Rough figures, taken from calculations and perturbed at random.

Note on H as an interstitial at the interface of Si0.75Ge0.25 on Si(110) (0.6×10¹⁴ per cm²) (remark: the alloy is an ordered stand-in): impurity energy at the interface relative to the Si interior with approximate DFT-r2SCAN is about -0.02 eV.
The approximate DFT-r2SCAN segregation energy from bulk GaAs for interstitial lithium at the interface of GaAs grown on (001)-oriented germanium (at a coverage of 0.78 × 10¹⁴ atoms cm⁻²) is -0.22 eV.
Note that the approximate DFT-HSE06 segregation energy from bulk Si0.5Ge0.5 for gallium substituted for germanium or silicon at the interface of Si0.5Ge0.5 grown on Si(111) (at a coverage of 1.95 × 10¹⁴ atoms cm⁻²) (remark: the alloy is an ordered stand-in) is 0.01 eV.
We report the approximate DFT-r2SCAN segregation energy from bulk Si0.5Ge0.5 for Bi in place of Ge or Si at the interface of Si0.5Ge0.5 on Si(110) (1.19×10¹⁴ per cm²) (remark: the alloy is an ordered stand-in) as about 0.02 eV.
Checked the approximate DFT-r2SCAN segregation energy from bulk GaN for Si in place of Al or Ga at the interface of AlN on GaN(0001) (0.71×10¹⁴ per cm²) and got 0.3 eV.
Based on approximate DFT-r2SCAN, the impurity energy at the interface relative to the Si interior for zinc substituted for germanium or silicon at the interface of Si0.75Ge0.25 grown on Si(110) (at a coverage of 1.19 × 10¹⁴ atoms cm⁻²) (remark: the alloy is an ordered stand-in) is estimated at about -0.24 eV.
For reference, the approximate DFT-r2SCAN segregation energy from bulk Si0.75Ge0.25 for interstitial bromine at the interface of Si0.75Ge0.25 grown on (110)-oriented silicon (at a coverage of 1.19 × 10¹⁴ atoms cm⁻²) (remark: another sort of site lies lower; the alloy is an ordered stand-in) is 0.0 eV.
